# Learned estimates of DFT results for possibly hypothetical materials

amorphous tungsten-tellurium-sulfur (15 at.% W, 31 at.% Te and 54 at.% S) by ML-r²SCAN (remark: a learned potential made the glass) => static dielectric constant 15.8